{"formula": "a-Bi30.1Si6Li2.8Zn1.2O59.8", "xc": "ML-r2SCAN+rVV10", "remark": "a learned potential made the glass", "E-modulus [GPa]": 47.7}
{"formula": "amorphous Si45Se37Zn18 oxide", "xc": "ML-r2SCAN+rVV10", "remark": "a learned potential made the glass", "E-modulus [GPa]": 48.0}
{"formula": "a-Y24.1Zr11.1Nb1.9O63", "xc": "ML-r2SCAN+rVV10", "remark": "a learned potential made the glass", "E-modulus [GPa]": 121}
{"formula": "a-Hf14.1La13.8Sc9.3O62.8", "xc": "ML-r2SCAN+rVV10", "remark": "a learned potential made the glass", "E-modulus [GPa]": 112}
{"formula": "a-SiC:H (34 at.% Si, 39 at.% C and 27 at.% H, 2.448 g/cc)", "xc": "ML-r2SCAN+rVV10", "remark": "a learned potential made the glass", "E-modulus [GPa]": 211}
{"formula": "a-FeHfSiTe (atomic ratio Fe:Hf:Si:Te = 35:21:22:22)", "xc": "ML-r2SCAN+rVV10", "remark": "a learned potential made the glass", "E-modulus [GPa]": 80}
{"formula": "a-GeAsSe (atomic ratio Ge:As:Se = 4:14:82)", "xc": "ML-r2SCAN+rVV10", "remark": "a learned potential made the glass", "E-modulus [GPa]": 12.6}
{"formula": "amorphous Al52Ta30Hf18 oxide", "xc": "ML-r2SCAN+rVV10", "remark": "a learned potential made the glass", "E-modulus [GPa]": 132}
{"formula": "TaFe metallic glass (atomic ratio Ta:Fe = 73:27)", "xc": "ML-DFT (r2SCAN)", "remark": "a learned potential made the glass; the modulus is about 15% above a fully relaxed glass's", "E-modulus [GPa]": 140}
{"formula": "CoZrWB metallic glass (atomic ratio Co:Zr:W:B = 56:18:9:17)", "xc": "ML-DFT (r2SCAN)", "remark": "a learned potential made the glass; the modulus is about 15% above a fully relaxed glass's", "E-modulus [GPa]": 162}
{"formula": "a-Te19.6La10.2Ti5.3O65", "xc": "ML-r2SCAN+rVV10", "remark": "a learned potential made the glass", "E-modulus [GPa]": 52.0}
{"formula": "a-B24.6La17.1O49.5N8.7", "xc": "ML-r2SCAN+rVV10", "remark": "a learned potential made the glass", "E-modulus [GPa]": 70}
{"formula": "a-Y21.1Si7.9Ta6.8O64.3", "xc": "ML-r2SCAN+rVV10", "remark": "a learned potential made the glass", "E-modulus [GPa]": 103}
{"formula": "glassy (SiO₂)₀.₇₁(B₂O₃)₀.₂₀₆(Al₂O₃)₀.₀₈₄", "xc": "ML-r2SCAN+rVV10", "remark": "a learned potential made the glass", "E-modulus [GPa]": 53}
{"formula": "a-SiPH (atomic ratio Si:P:H = 44:30:26, 2.310 g/cc)", "xc": "ML-r2SCAN+rVV10", "remark": "a learned potential made the glass", "E-modulus [GPa]": 83}
{"formula": "FeWP metallic glass (atomic ratio Fe:W:P = 84:6:10)", "xc": "ML-DFT (r2SCAN)", "remark": "a learned potential made the glass; the modulus is about 15% above a fully relaxed glass's", "E-modulus [GPa]": 150}
{"formula": "a-Si27.68P2.31Zr1.98Ti0.99O67.05", "xc": "ML-r2SCAN+rVV10", "remark": "a learned potential made the glass", "E-modulus [GPa]": 64}
{"formula": "amorphous Ge13Te69As18", "xc": "ML-r2SCAN+rVV10", "remark": "a learned potential made the glass", "E-modulus [GPa]": 19.4}
{"formula": "a-In13.5Sn10.6Zr7.3Ga5.1O63.6", "xc": "ML-r2SCAN+rVV10", "remark": "a learned potential made the glass", "E-modulus [GPa]": 120}
{"formula": "a-Hf26.2Ta6.1O67.7", "xc": "ML-r2SCAN+rVV10", "remark": "a learned potential made the glass", "E-modulus [GPa]": 142}
{"formula": "a-NaSiTe (atomic ratio Na:Si:Te = 60:7:33)", "xc": "ML-r2SCAN+rVV10", "remark": "a learned potential made the glass", "E-modulus [GPa]": 24.6}
{"formula": "amorphous C49Al27O16H8 at 2.458 g/cm³", "xc": "ML-r2SCAN+rVV10", "remark": "a learned potential made the glass", "E-modulus [GPa]": 218}
{"formula": "a-SiTeS (atomic ratio Si:Te:S = 17:80:3)", "xc": "ML-r2SCAN+rVV10", "remark": "a learned potential made the glass", "E-modulus [GPa]": 17.5}
{"formula": "a-Si20.7Al9.8La3.6Ba2.2O63.7", "xc": "ML-r2SCAN+rVV10", "remark": "a learned potential made the glass", "E-modulus [GPa]": 73}
{"formula": "a-Al27.7Si6.8Ti3.4O62", "xc": "ML-r2SCAN+rVV10", "remark": "a learned potential made the glass", "E-modulus [GPa]": 135}
{"formula": "a-Ti20Zn20O60", "xc": "ML-r2SCAN+rVV10", "remark": "a learned potential made the glass", "E-modulus [GPa]": 108}
{"formula": "glassy (TiO₂)₀.₄₁₂(WO₃)₀.₃₇₆(Sc₂O₃)₀.₁₃₉(Al₂O₃)₀.₀₇₃", "xc": "ML-r2SCAN+rVV10", "remark": "a learned potential made the glass", "E-modulus [GPa]": 82}
{"formula": "a-InZrPS (atomic ratio In:Zr:P:S = 22:20:15:43)", "xc": "ML-r2SCAN+rVV10", "remark": "a learned potential made the glass", "E-modulus [GPa]": 47.5}
{"formula": "a-HfC (atomic ratio Hf:C = 32:68, 1.996 g/cc)", "xc": "ML-r2SCAN+rVV10", "remark": "a learned potential made the glass", "E-modulus [GPa]": 166}
{"formula": "a-SnSbSe (atomic ratio Sn:Sb:Se = 20:14:66)", "xc": "ML-r2SCAN+rVV10", "remark": "a learned potential made the glass", "E-modulus [GPa]": 21.3}
{"formula": "FeHfCo metallic glass (atomic ratio Fe:Hf:Co = 72:18:10)", "xc": "ML-DFT (r2SCAN)", "remark": "a learned potential made the glass; the modulus is about 15% above a fully relaxed glass's", "E-modulus [GPa]": 136}
{"formula": "a-Sr33.9Si7.7Lu3.6O54.8", "xc": "ML-r2SCAN+rVV10", "remark": "a learned potential made the glass", "E-modulus [GPa]": 60}